Machine-learning estimates, not calculations

[surrogate HSE06] silicon, substitutional Pd on the Si site with Mg on the Si sublattice as its nearest neighbour: pair binding energy (Mg_Si(-1) + Pd_Si(0) → Mg_Si–Pd_Si(-1)) = 1.65 eV